Crystal  Symmetry  System  Theory  Remark  Result
AcZnSnH  P3m1  -  ML-HSE06 hybrid DFT  -  estimated bandgap energy 0.61 eV
BaPdS2  Cmcm  nitrogen replacing sulfur (N_S)  ML-r2SCAN+rVV10 with HSE06 band edges  further charges may be stable  (+/0) defect level above the top of the valence band 0.49 eV
Ag3In/BAs(001)  -  -  ML-r2SCAN meta-GGA  -  γ_int 0.66 J/m2
cadmium thioindate (CdIn2S4)  Imma  interstitial indium (In_i)  ML-HSE06 hybrid DFT  further charges may be stable  (+/0) defect level above the top of the valence band 1.32 eV
amorphous 48.8ZrO2-22Y2O3-29.3HfO2 (mol%)  -  -  ML-r2SCAN with HSE06's shift  a learned potential made the glass; this method failed a lab check  estimated E_Tauc 5.26 eV
ZnCoHf2(0 0 1) surface  P4/mmm  -  an ML model of the study of adsorption in HSE06 (starting from r2SCAN's structures)  -  OH adsorption energy (HSE06) -1.88 eV
ScMg2Au4Ga  R-3m  -  ML-r2SCAN meta-GGA  -  estimated bandgap energy 0.00 eV
Nb2BS(0001) surface  P63/mmc  -  ML-r2SCAN meta-GGA  -  work function 5.11 eV
amorphous 26.1La2O3-44.9ZnO-18.8Ga2O3-10.1HfO2 (mol%)  -  -  ML-r2SCAN+rVV10  a learned potential made the glass  modulus of elasticity in tension 88 GPa
TaVBC  Cmcm  -  ML-r2SCAN meta-GGA  -  modulus of rigidity (G) 201 GPa
a-Sm0.8Ba0.2O1.02N0.25 on a 4H-SiC substrate  -  -  ML-r2SCAN with hybrid band edges  a learned potential made the glass; this method failed a lab check; 4f levels left out  CBO (Sm0.8Ba0.2O1.02N0.25 relative to 4H-SiC) -0.38 eV
Ca2Pt2Sc  Immm  -  ML-r2SCAN meta-GGA  -  plasma energy ħω_p 3.90 eV